* CdO(100) contacted by CrB4(101): ML-r2SCAN+rVV10 with HSE06 band edges (remark: this method failed a lab check) electron barrier height -1.07 eV
* SrY2S4 (Pnma), Li on Sr's site, in the growth that favours it most: ML-r2SCAN with HSE06 band edges (remark: further charges may be stable) E_form (E_F at midgap) 0.53 eV
* Th3Ag2Zn2 (I4/mmm), (100) surface: ML-DFT-r2SCAN WF 3.53 eV
* (11-20) As1 Cu3 O6 Sr2 surface (#167): ML-DFT-r2SCAN IP 3.51 eV
* GaAsSb (Sb fraction 0.625)/In0.25Ga0.75As0.6875Sb0.3125 interface (substrate: In0.17Ga0.83As(110)): ML-HSE06+SOC (remark: this method failed a lab check) conduction band offset of In0.25Ga0.75As0.6875Sb0.3125 with respect to GaAs0.375Sb0.625 -0.19 eV
* MgGa2O4 (Pmmn): ML-r2SCAN+U estimated energy band gap 3.75 eV
* Ba1 P6 Pt4 (#148), vacant Pt site: ML-DFT-HSE06 (remark: further charges may be stable) (+/0) defect level above the top of the valence band 0.20 eV
* LuB2/Si(001): ML-DFT-r2SCAN specific interface energy γ_i 1.41 J/m^2
* Au1 Zr2 (#227): ML-DFT-r2SCAN shear modulus G 45.6 GPa
* Au5PtGe2 (Pbam): ML-DFT-r2SCAN estimated energy band gap 0.00 eV
* Sc2 Se2 Te1 (#12): ML-DFT-r2SCAN (remark: without LO-TO splitting) maximum zone-center phonon frequency (no LO-TO splitting) 285 cm^-1
* amorphous SiO2–HfO2 dielectric stack incorporating a layer of Tl–Sc–O with cation fractions of 50% Tl and 50% Sc: ML-DFT-r2SCAN (remark: a learned potential made the glass; this method failed a lab check; the HfO2 is largely crystalline) change in threshold voltage -0.728 V
* Sr4AlGaSi2N2 (P21): ML-DFT-r2SCAN conduction-band effective mass 0.49 mₑ
* CaF2(111)/Ag2SiS3(001) junction: ML-r2SCAN+rVV10 with HSE06 band edges valence band offset of CaF2 with respect to Ag2SiS3 -3.89 eV
* Co1 Nb4 Si1 (#124): ML-DFT-r2SCAN electron-phonon resistivity at 300 K 109 micro-ohm cm
* CsN3(110)/SrGeTeO6(11-22) junction: ML-r2SCAN+rVV10 with HSE06 band edges valence band offset of CsN3 with respect to SrGeTeO6 2.39 eV
* Ga1 Mn1 S7 Sm3 (#173): ML-DFT-r2SCAN hole effective mass m_p* 2.57 mₑ
* Ti3Ir/SiGe(001): ML-r2SCAN with HSE06 band edges (remark: this method failed a lab check) electron barrier height 0.48 eV
* SmSF(001) contacted by Ag(111): ML-r2SCAN+rVV10 with HSE06 band edges (remark: this method failed a lab check; 4f levels left out) electron barrier height -0.18 eV
* Ba4Sr2Fe2GeN7 (C2/c), carriers: electrons: ML-HSE06 with spin-orbit coupling where it matters, over all directions conduction-band effective mass 2.03 mₑ
* ZnO(11-20)/ScN(100) junction: ML-r2SCAN+rVV10 with HSE06 band edges valence band offset of ZnO with respect to ScN -1.78 eV
* (10-10) Cu2 Mg1 surface (#194): ML-DFT-r2SCAN WF 3.83 eV
* Hf1 O56 Y16 Zr15 (#166): ML-HSE06 with spin-orbit coupling where it matters, over all directions conduction-band effective mass 0.91 mₑ
* (010) Tutton salt Cs2Mn(SeO4)2·6H2O surface, from the bulk band edges: ML-DFT-HSE06 IP 6.41 eV
* Cs2TeCl6(100)/Lu2O2S(0001) [P63/mmc] junction: ML-r2SCAN+rVV10 with HSE06 band edges valence band offset of Cs2TeCl6 with respect to Lu2O2S -0.88 eV
* a-Al-P-O (cation ratio Al:P = 56:44): ML-DFT-r2SCAN (remark: a learned potential made the glass) zero-frequency dielectric constant 5.37
* Sr3GeO5 (I4cm): ML-DFT-r2SCAN hole effective mass m_p* 2.07 mₑ
* a-Si-Na-Sr-O (cation ratio Si:Na:Sr = 40:31:29): ML-r2SCAN+rVV10 (remark: a learned potential made the glass) gravimetric density 3.24 g/cm3
* Sr3BiN(110) contacted by SiTe2(01-11): ML-r2SCAN+rVV10 with HSE06 band edges (remark: this method failed a lab check) electron barrier height 0.88 eV
* Cu with Mn in solid solution (700 K): ML-DFT-r2SCAN ΔG_seg at grain boundaries -0.23 eV
* NaTaO3/KNbO3 interface (substrate: Ba0.5Pb0.5SnO3(001)): an ML model of a dielectric-dependent hybrid+SOC (remark: this method failed a lab check) conduction band offset of KNbO3 with respect to NaTaO3 -0.91 eV
* MgSiP2 (Pna21), Mg migration by the vacancy mechanism, charge: 2, path: the easiest: ML-r2SCAN on a learned potential's paths diffusion barrier 0.59 eV